| crystal | symmetry | system | functional | defect formation energy [eV] |
|---|---|---|---|---|
| Ti3Co | Pm-3n | neutral Co vacancy, Co-rich | ML-r2SCAN meta-GGA | 2.7 |
| tulameenite (FePt2Cu) | - | neutral vacant iron site, Fe-rich conditions | ML-r2SCAN meta-GGA | 1.4 |
| orthorhombic Sr3SiO | Imma, orthorhombic | neutral vacant strontium site, Sr-rich conditions | ML-r2SCAN meta-GGA | 1.7 |
| tetragonal Na2GaBSe4 | I-4, tetragonal | neutral vacant sodium site, Na-rich conditions | ML-r2SCAN meta-GGA | 2.6 |